| compound | functional | dens. [g cm⁻³] |
|---|---|---|
| amorphous Si79La21 oxide | an ML model of a learned potential | 3.07 |